crystal; symmetry; functional; resistivity–mean free path product along the best axis [×10⁻¹⁶ Ω m²]
Y2NbRuSi2; #115; ML-r²SCAN; 18.3
Y6IrIn2; #38; ML-r²SCAN; 17.1
La3Zr3Se3N; #194; ML-r²SCAN; 22.5
SrCu2AlS4; I-42m; ML-r²SCAN; 32.3
Ag2PdGeS4; I-4; ML-r2SCAN+rVV10; 22.7
PaTe2; #164; ML-r2SCAN+rVV10; 58.6
Ca8PdPtAg2; P2/m; ML-r²SCAN; 24.4
Cu6InGe; #187; ML-r²SCAN; 8.5
FeBe12; I4/mmm; ML-r²SCAN; 16.9
Y3Zr2Ga3; #71; ML-r²SCAN; 15.8
La10Cr3Se7; C2/m; ML-r2SCAN+rVV10; 35.0
Na2Pd5P3; #15; ML-r²SCAN; 20.7
NdMgZn9Ga3Rh10; #186; ML-r²SCAN; 16.2
Fe3PdAs8; P2/m; ML-r²SCAN; 17.9
TlZnAu; P1; ML-r²SCAN; 11.6
ordered Ca0.5Ba0.5Mg; #63; ML-r²SCAN; 19.8